ML estimates.

[ML-r²SCAN with hybrid band edges] amorphous Y₀.₈Si₀.₂O₁.₆ on a germanium substrate (remark: a learned potential made the glass; this method failed a lab check): electron injection barrier = 2.91 eV
[ML-r²SCAN with hybrid band edges, after melting in r²SCAN] amorphous Ti₀.₈Al₀.₂O₁.₉ on a tungsten diselenide monolayer substrate (remark: this method failed a lab check): electron injection barrier = -0.21 eV